Machine-learning estimates, not calculations

* cubic Mo3Ge (110) on top of CuAu-type NbIr (101): surrogate r²SCAN+rVV10 ideal work of separation (W_sep) 4.54 J m⁻²